Surrogate-model predictions

We ran estimated r2SCAN+rVV10 on Ta₂N(0001) [P-31m] on TbMg(100) [Pm-3m] and found that its work of separation is 3.7 J/m².
When Fm-3m ZrN(100) on I4/mcm Zr2Ni(211) is calculated with estimated r2SCAN+rVV10, the work of separation is 3 J/m².
We ran estimated r2SCAN+rVV10 on MnTiO₃(01-12) [R-3] on CdCN₂(01-12) [R-3m] and found that its work of separation is 1 J/m².
We ran estimated r2SCAN+rVV10 on the Pt(111)/W-terminated W₂B(001) (CuAl2 type) interface (remark: this method has passed no lab check, and failed one on pairs that react) and found that its work of separation is 6.2 J/m².
We ran estimated r2SCAN+rVV10 on the Ir(001)/C(111) (diamond structure) interface (remark: this method failed its lab check) and found that its work of separation is 2.9 J/m².
When W(110) [Im-3m] on Hf₅Ge₃(0001) [P6₃/mcm] is calculated with estimated r2SCAN+rVV10, the work of separation is 4.3 J/m².
When I4/mmm In(101) on Cmcm YGe(111) is calculated with estimated r2SCAN+rVV10, the work of separation is 1.3 J/m².
When Ni₂B(101) [I4/mcm] on Ba₂ZnAs₂(110) [Ibam] is calculated with estimated r2SCAN+rVV10 (remark: this method failed a lab check: work of separation), the work of separation is 1.4 J/m².
When Ta₂Si(101) [I4/mcm] on Re(0001) [P6₃/mmc] is calculated with estimated r2SCAN+rVV10, the work of separation is 5 J/m².
We ran estimated r2SCAN+rVV10 on the Pt(111)/Li₂O(110) (antifluorite type) interface (remark: this method failed a lab check: a work of adhesion's change between two substrates) and found that its work of separation is 1.4 J/m².
When Pm-3m SrMg(111) on Pm-3m BaSnO3(110) is calculated with estimated r2SCAN+rVV10 (remark: this method failed a lab check: work of separation), the work of separation is 2.5 J/m².
When the TiN(001)/Al-terminated LiAlO₂(101) (γ-LiAlO2 type) interface is calculated with estimated r2SCAN+rVV10 (remark: this method failed a lab check: a work of adhesion's change between two substrates), the work of separation is 1.2 J/m².
When YPt₃(100) [Pm-3m] on Ba₂Nb₅O₉(001) [P4/mmm] is calculated with estimated r2SCAN+rVV10, the work of separation is 2.6 J/m².
When Ni₃C(01-12) [R-3c] on MgTiO₃(0001) [R-3] is calculated with estimated r2SCAN+rVV10 (remark: this method failed a lab check: work of separation), the work of separation is 2 J/m².
We ran estimated r2SCAN+rVV10 on Fm-3m ThN(111) on Fm-3m La(111) and found that its work of separation is 2.5 J/m².
When Lu(10-10) [P6₃/mmc] on Ta₃N₅(110) [Cmcm] is calculated with estimated r2SCAN+rVV10 (remark: this method failed a lab check: work of separation), the work of separation is 3.9 J/m².